SbBO4 (I41/amd, no. 141) was studied in ML-r2SCAN meta-GGA, where its modulus of rigidity (G) equals 144 GPa.